Learned estimates of DFT results for possibly hypothetical materials.

1. crystalline Al3Ag/amorphous HfO2 stack: ML-r2SCAN (remark: a learned potential made the glass; this method failed a lab check) effective work function 3.47 eV
2. two-layer CuI2: ML-r2SCAN+rVV10 (remark: this method failed a lab check) work of separation 0.241 J/m²
3. monoclinic Ra4SbBr4 (#12): ML-HSE06 predicted band gap 0.00 eV
4. Sb(01-12) contact to monolayer α-In2Se3 (tetrahedral In down): ML-r2SCAN+rVV10 with HSE06 band edges (remark: this method failed a lab check) electron barrier 0.35 eV